Values estimated by a neural network for materials that may not exist

When Li2RbNb3O12B2 (Amm2, orthorhombic) is calculated with ML-DFT-HSE06, the estimated electronic band gap is 3.78 eV. When Ga2PtRuY (Cc, monoclinic) is calculated with ML-DFT-HSE06, the estimated electronic band gap is 0.00 eV. When NpAl3S3 (P21/m, monoclinic) is calculated with ML-DFT-HSE06, the estimated electronic band gap is 0.00 eV. When In2Zn3F8 (C2/m, monoclinic) is calculated with ML-DFT-HSE06, the estimated electronic band gap is 3.79 eV. When SrNa4Si3O9 (C2/c, monoclinic) is calculated with ML-DFT-HSE06, the estimated electronic band gap is 5.92 eV. When RuGe2 (C2/m, monoclinic) is calculated with ML-DFT-HSE06, the estimated electronic band gap is 0.00 eV. When Nb3InO9 (P21/m, monoclinic) is calculated with ML-DFT-HSE06, the estimated electronic band gap is 4.11 eV. We ran ML-DFT-HSE06 on Zn2KTl2Cl6 (C2/m, monoclinic) and found that its estimated electronic band gap is 3.15 eV. When Sr4Cu3TmO12 (Im-3, cubic) is calculated with ML-DFT-HSE06 (remark: 4f levels left out), the estimated electronic band gap is 0.25 eV. We ran ML-DFT-HSE06 on Ca2La3Mg5Sc10 (P2) and found that its estimated electronic band gap is 0.00 eV. When Np3TeS2 (P-3m1, trigonal) is calculated with ML-DFT-HSE06, the estimated electronic band gap is 0.00 eV. When NbTaZr2Ca3O12 (Cmme, orthorhombic) is calculated with ML-DFT-HSE06, the estimated electronic band gap is 4.37 eV.